Na3LiMoO5 (sodium lithium molybdenum oxide) (space group P-1, triclinic) by ML-DFT-HSE06 → high-frequency dielectric constant 3.15
LiYb2Cl5 (lithium ytterbium chloride) (space group C2/c, monoclinic) by ML-DFT-HSE06 → high-frequency dielectric constant 3.22